Surrogate-model predictions

At the ML-predicted hybrid DFT (HSE06) level, a chlorine–titanium defect pair (Cl_C–Ti_C) in 4H-SiC (P6_3mc) shows a binding energy (positive if they attract) (Cl_C(+3) + Ti_C(0) → Cl_C–Ti_C(+3)) of 0.42 eV.

According to ML-hybrid DFT (HSE06), a scandium–zirconium defect pair (Sc_Ga–Zr_Ga) in zinc-blende GaP (F-43m) has a binding energy (positive if they attract) (Sc_Ga(0) + Zr_Ga(+1) → Sc_Ga–Zr_Ga(+1)) of 0.09 eV.

According to ML-hybrid DFT (HSE06), Na on Si's site next to Y on Hf's site in HfSiO4 (I41/amd) has a binding energy (positive if they attract) (Na_Si(-3) + Y_Hf(-1) → Na_Si–Y_Hf(-4)) of -0.98 eV.

According to estimated hybrid DFT (HSE06), a niobium–oxygen defect pair (Nb_Ga–O_As) in zinc-blende GaAs (F-43m) has a binding energy (positive if they attract) (Nb_Ga(0) + O_As(+1) → Nb_Ga–O_As(+1)) of 0.89 eV.

According to ML-hybrid DFT (HSE06), a phosphorus–tellurium defect pair (P_O–Te_O) in baddeleyite (ZrO2) has a binding energy (positive if they attract) (P_O(+1) + Te_O(0) → P_O–Te_O(+1)) of 1.67 eV.

At the ML-predicted hybrid DFT (HSE06) level, Be on Si's site next to F on O's site in alpha-quartz SiO2 (P3221) shows a binding energy (positive if they attract) (Be_Si(-2) + F_O(+1) → Be_Si–F_O(-1)) of 4.44 eV.

According to estimated hybrid DFT (HSE06), a carbon–tellurium defect pair (C_Ge–Te_Ge) in diamond-cubic Ge has a binding energy (positive if they attract) (C_Ge(0) + Te_Ge(+2) + 2 e⁻ → C_Ge–Te_Ge(0)) of 0.42 eV.

According to ML-estimated hybrid DFT (HSE06), a calcium–copper defect pair (Ca_Ga–Cu_Ga) in beta-Ga2O3 has a binding energy (positive if they attract) (Ca_Ga(-1) + Cu_Ga(-2) → Ca_Ga–Cu_Ga(-3)) of -0.66 eV.

According to ML-predicted hybrid DFT (HSE06), a tin–oxygen defect pair (Sn_La–O_i) in hexagonal La2O3 (P-3m1) has a binding energy (positive if they attract) (Sn_La(-3) + O_i(-2) → Sn_La–O_i(-5)) of -0.31 eV.

According to ML-predicted hybrid DFT (HSE06), a zirconium–hydrogen defect pair (Zr_Hf–H_i) in Hf1 O2 (Pca2_1) has a binding energy (positive if they attract) (between neutral defects) of 0.1 eV.

According to ML-predicted hybrid DFT (HSE06), a complex of a substitutional nitrogen atom and interstitial vanadium in diamond cubic Si has a binding energy (positive if they attract) (N_Si(0) + vanadium_i(+1) → N_Si–vanadium_i(+1)) of 1.89 eV.

At the estimated hybrid DFT (HSE06) level, a titanium–beryllium defect pair (Ti_Hf–Be_i) in ordered Hf0.5Zr0.5O2 (Pc) (ordered alloy) shows a binding energy (positive if they attract) (Ti_Hf(+1) + Be_i(+2) → Ti_Hf–Be_i(+3)) of 0.36 eV.

According to ML-estimated hybrid DFT (HSE06), a gold–nitrogen defect pair (Au_Ge–N_Si) in zinc-blende Si0.5Ge0.5 (ordered alloy) has a binding energy (positive if they attract) (Au_Ge(0) + N_Si(0) → Au_Ge–N_Si(0)) of 1.37 eV.

According to surrogate hybrid DFT (HSE06), a sodium–vacancy defect pair (Na_Ga–V_Ga) in Ga1 In1 O4 Zn1 (P2/m) (ordered alloy) has a binding energy (positive if they attract) (between neutral defects) of 1.94 eV.

At the ML-estimated hybrid DFT (HSE06) level, a tin–zirconium defect pair (Sn_Al–Zr_Al) in α-Al2O3 shows a binding energy (positive if they attract) (between neutral defects) of 2.07 eV.

At the ML-hybrid DFT (HSE06) level, an yttrium–vacancy defect pair (Y_Ga–V_N) in alpha-GaN shows a binding energy (positive if they attract) (Y_Ga(0) + v_N(+1) → Y_Ga–v_N(+1)) of 0.46 eV.

At the ML-hybrid DFT (HSE06) level, a nitrogen–sulfur defect pair (N_O–S_O) in tetragonal SrTiO3 shows a binding energy (positive if they attract) (N_O(-1) + S_O(+2) → N_O–S_O(+1)) of 0.78 eV.

At the ML-hybrid DFT (HSE06) level, a scandium–yttrium defect pair (Sc_Al–Y_Al) in wurtzite AlN shows a binding energy (positive if they attract) (Sc_Al(0) + Y_Al(0) + e⁻ → Sc_Al–Y_Al(-1)) of 0.06 eV.

At the ML-predicted hybrid DFT (HSE06) level, F on O's site next to Nb on Sc's site in cubic Sc2O3 (Ia-3) shows a binding energy (positive if they attract) (F_O(0) + Nb_Sc(0) → F_O–Nb_Sc(0)) of 0.44 eV.

According to surrogate hybrid DFT (HSE06), an antimony–nitrogen defect pair (Sb_C–N_i) in C (Fd-3m) has a binding energy (positive if they attract) (Fermi level at the conduction band's bottom) of 1.61 eV.

According to ML-estimated hybrid DFT (HSE06), a niobium–lithium defect pair (Nb_In–Li_i) in cubic InP (F-43m) has a binding energy (positive if they attract) (Nb_In(0) + Li_i(+1) → Nb_In–Li_i(+1)) of 0.16 eV.

At the ML-hybrid DFT (HSE06) level, a carbon–potassium defect pair (C_Se–K_i) in 2H-WSe2 shows a binding energy (positive if they attract) (C_Se(-2) + K_i(+1) → C_Se–K_i(-1)) of 1.15 eV.

According to ML-estimated hybrid DFT (HSE06), an oxygen–tantalum defect pair (O_N–Ta_Si) in beta-Si3N4 has a binding energy (positive if they attract) (Fermi level at the conduction band's bottom) of 0.84 eV.

According to ML-estimated hybrid DFT (HSE06), Mg on Ge's site next to Se on O's site in rutile GeO2 (P42/mnm) has a binding energy (positive if they attract) (Mg_Ge(-2) + Se_O(0) → Mg_Ge–Se_O(-2)) of 0.14 eV.

At the estimated hybrid DFT (HSE06) level, a copper–potassium defect pair (Cu_i–K_i) in α-SnO (P4/nmm) shows a binding energy (positive if they attract) (Cu_i(+1) + K_i(+1) → Cu_i–K_i(+2)) of -0.07 eV.

According to estimated hybrid DFT (HSE06), a tantalum–tantalum defect pair (Ta_B–Ta_B) in c-BN has a binding energy (positive if they attract) (Ta_B(0) + Ta_B(+1) → Ta_B–Ta_B(+1)) of 1.86 eV.

According to ML-estimated hybrid DFT (HSE06), a beryllium–phosphorus defect pair (Be_Al–P_Al) in zinc-blende AlAs (F-43m) has a binding energy (positive if they attract) (Be_Al(-1) + P_Al(+2) → Be_Al–P_Al(+1)) of 0.7 eV.

At the estimated hybrid DFT (HSE06) level, a tungsten–yttrium defect pair (W_In–Y_In) in cubic In2O3 shows a binding energy (positive if they attract) (Fermi level at the conduction band's bottom) of 0.1 eV.

At the ML-hybrid DFT (HSE06) level, Cl on S's site next to Fe on Mo's site in 2H-MoS2 (P63/mmc) shows a binding energy (positive if they attract) (Cl_S(0) + Fe_Mo(0) → Cl_S–Fe_Mo(0)) of 0.14 eV.

At the estimated hybrid DFT (HSE06) level, a potassium–lithium defect pair (K_Ga–Li_In) in CuAu-I ordered In0.5Ga0.5As (ordered alloy) shows a binding energy (positive if they attract) (K_Ga(0) + Li_In(0) → K_Ga–Li_In(0)) of 1.18 eV.

According to surrogate hybrid DFT (HSE06), a zinc–nitrogen defect pair (Zn_Ti–N_i) in anatase TiO2 has a binding energy (positive if they attract) (Zn_Ti(-2) + N_i(+2) → Zn_Ti–N_i(0)) of 0.98 eV.

At the ML-hybrid DFT (HSE06) level, a fluorine–tungsten defect pair (F_O–W_Al) in rhombohedral perovskite LaAlO3 shows a binding energy (positive if they attract) (F_O(+1) + W_Al(+2) → F_O–W_Al(+3)) of -0.29 eV.